Estimates, from a fitted model

Columns: ML-estimated band gap [eV]; ML-estimated Debye temperature Θ_D [K]; ML-estimated Young's modulus E [GPa]
Cs₂CdSe₂(H₂O)₂ | 3.04 156 20.7
InAuMgO₄ | 2.42 361 146
Rb₂SI₆ | 1.51 113 16.2
K₂Yb₂Ti₃O₁₀ | 3.33 487 183
Sb(AlSe2)3 | 2.15 206 36.0
Ba₀.₄Sr₁.₆WO₄ (I4/mmm) | 0.84 387 162
Ba₂Cu₇P₆S₂₄ | 2.56 263 46.1
NaMgVO₄ | 3.49 550 121
Ba₄YbB₃O₁₀ | 3.72 340 98
Cs₂Cu₂S₄Ti | 2.29 242 52
Nd0.05Pr0.95TaP2O | 0.60 326 154
NaSi₂BiO₆ | 4.04 398 97
Cu2AlGdS4 | 2.56 306 86
BaVCO₄ (P2₁/c) | 2.01 355 83
LiCaAlH₆ | 4.04 613 74
TiCo0.9Mn0.1O3 | 2.09 568 203
GaZn6P4Br6 | 2.52 219 45.3
ZnHg3(SF2)2 | 2.63 186 48.5
Al2.1Ga0.9Si0.0003N3 | 5.01 812 304
Ba2FeTeO6 | 2.27 427 189
SrTe₂O₆ | 2.99 319 102
ScCFO₃ | 6.08 484 101
Rb2.1Na4.9In3Se8 | 2.45 172 26.0
Li0.06Rb0.94O3 | 2.50 202 20.6
Sb2Se1.44O1.56 | 1.57 206 44.4
Ba₀.₁₁Sr₁.₈₉ZnWO₆ (I4/m) | 3.66 358 138
NbCl₄.₇I₀.₃ | 2.29 157 18.0
Cu₀.₀₆Hg₀.₉₄Cl | 2.37 122 21.8
Ag₂Al₂CdHg₃Te₈ (P1) | 0.95 157 41.5
MgGeN₁.₉As₀.₁ | 3.59 628 210
SmCd3As3 (P63/mmc) | 0.43 228 75
CsTaSe2O7 | 4.50 249 54